compound	space group	case	theory	remark	result
Br4RbSnTl	I4mm	-	ML-r²SCAN+rVV10	-	estimated band gap 1.3 eV
F-43m AlP(110) on R-3m As2Se3(0001)	-	-	ML-r²SCAN+rVV10 with HSE06 band edges	-	valence offset (film less substrate) -0.5 eV
Al2Cu4ScV	I4_1/amd	(102)-oriented surface	ML-r²SCAN	-	work function 4.0 eV
PdZn4	Cmmm	(061)-oriented surface	ML-r²SCAN	-	surface energy 1.1 J/m2
Te-Ge-As glass (44 at.% Ge and 11 at.% As, balance Te)	-	-	ML-r²SCAN	a learned potential made the glass	static dielectric constant 28
α-HfMo2O8	-	substitutional indium on the hafnium site, Δμ at the growth limit of lowest defect ΔHf	ML-r²SCAN+rVV10 with HSE06 band edges	further charges may be stable	formation energy with Fermi level in mid gap 1.3 eV
AlCa2NbO6	Fm-3m	Al_Nb + Nb_Al antisite pair, charge: 0	ML-r²SCAN	-	energy to exchange two nearby atoms 0.8 eV
AlCu2Se4Ta	I-4	-	ML-r²SCAN	-	plasma frequency 0.8 eV
hafnium tantalum silicon gallium oxide glass (Ta/(Hf+Ta+Si+Ga) = 0.27, Si/(Hf+Ta+Si+Ga) = 0.26, Ga/(Hf+Ta+Si+Ga) = 0.18)	-	-	ML-r²SCAN+rVV10	a learned potential made the glass	Young's modulus 92 GPa
SrHfO3–KNbO3 heterointerface on NdScO3(001)	-	-	an ML model of a dielectric-dependent hybrid with spin–orbit coupling	this method failed a lab check	hole barrier from the first layer into the second -0.5 eV
Co2Er3Ge7	Cmmm	-	ML-r²SCAN	-	formation energy -0.6 eV/atom
LaRuW	Imma	-	ML-r²SCAN, quasi-harmonic to first order	-	mean linear thermal expansion at 300 K by r2SCAN 8 10⁻⁶/K
O9Sr2V3	Cc	(010)-oriented surface	ML-r²SCAN	-	ionization energy 5.0 eV
aluminum germanium oxide glass (Al0.86Ge0.14O1.57)	-	-	ML-r²SCAN+rVV10	a learned potential made the glass	Young's modulus 153 GPa
F6InY	Fm-3m	-	ML-HSE06	-	electronic permittivity 1.9
NH4Ni(HCO2)Cl2	C2/c	-	ML-r²SCAN+U and HSE06	-	static dielectric constant 5.4
a-Al2O3 covered by RuPb	-	-	ML-r²SCAN	a learned potential made the glass; this method failed a lab check	effective work function 4.1 eV
SiLaON glass (31.6 at.% Si, 6.9 at.% La, 36.8 at.% O and 24.6 at.% N)	-	-	ML-r²SCAN	a learned potential made the glass	formation energy -2.3 eV/atom
LaIr5–c-BN(001) interface	-	-	ML-r²SCAN with HSE06 band edges	this method failed a lab check	electron barrier 3.9 eV
Li2BaFeAs2O8	P-3	(01-11) surface	ML-r²SCAN+U	-	surface energy 0.6 J/m2
amorphous Si97Sr3 oxide	-	-	ML-r²SCAN+rVV10	a learned potential made the glass	Young's modulus 68 GPa
BeLa2O2Se2	P4_2/nmc	-	ML-r²SCAN	-	hole mass 0.9 m_e
Rh2Ga3As4	C2/c	-	ML-r²SCAN+rVV10	-	shear modulus 46 GPa
BaFeGdO5Pd	P4mm	-	ML-PBEsol+U	-	electronic permittivity 7.7